- Al8MnRh2 (No. 157): ML-r2SCAN meta-GGA first (lowest) plasmon energy 18.2 eV
- MoCu2Zn2 (Cmmm): ML-r2SCAN meta-GGA first (lowest) plasmon energy 13.7 eV
- Au2Ba5Mg4Sr3Zn10 (No. 123): ML-r2SCAN meta-GGA first (lowest) plasmon energy 9.2 eV
- C3O4Ti23 (No. 148): ML-r2SCAN meta-GGA first (lowest) plasmon energy 15.5 eV